Estimates from a network trained on simulations for real and hypothetical materials (not simulated directly)

Compound & Symmetry & Case & Theory & Median speed (heat carriers) [km/s] \\
\hline
PbYS3 & P21/c, no. 14 & 300 K & ML-r2SCAN & 1.6 \\
Na2VSe4 & I-42m & at 300 K & ML-r²SCAN+rVV10 & 1.5 \\
NbCaF7 & Pa-3, no. 205 & 300 K & ML-r2SCAN & 2.1 \\
ordered Al1.5In0.5Se0.75S2.25 & P21/c, no. 14 & 300 K & ML-r²SCAN+rVV10 & 2.1 \\
Al6Mg3Po4Se8 & P-3m1, no. 164 & 300 K & ML-r²SCAN+rVV10 & 1.7 \\
Cu2O3 & Fdd2, no. 43 & 300 K & ML-r2SCAN & 3.3 \\
Y2PdO4 & P4/ncc & at 300 K & ML-r2SCAN & 2.8 \\
ordered K0.5Na0.5NdGeO4 & Cm, no. 8 & 300 K & ML-r2SCAN & 2.6 \\